Surrogate-model predictions

1. molybdenite (MoS₂) (P6₃/mmc), Mn–Te defect pair (Mnᵢ–Te_S): ML-estimated HSE E_bind (n-type limit, EF = Ec, positive means attraction) -0.03 eV
2. α-quartz SiO₂ (P3₂21), P–Ge defect pair (P_Si–Ge_Si): ML-estimated HSE E_bind (p-type limit, EF = Ev, positive means attraction) 0.09 eV
3. InGaZnO4 (P2/m), Ge on Ga's site next to a vacancy of Ga, an ordered alloy: ML-estimated HSE E_bind (Ge_Ga¹⁺ + Va_Ga⁰ ⇌ (Ge_Ga–Va_Ga)¹⁺, positive means attraction) 0.3 eV
4. α-Ge, N–Zn defect pair (Nᵢ–Zn_Ge): ML-predicted HSE E_bind (Zn_Ge²⁻ + Nᵢ¹⁺ ⇌ (Zn_Ge–Nᵢ)¹⁻, positive means attraction) 1.08 eV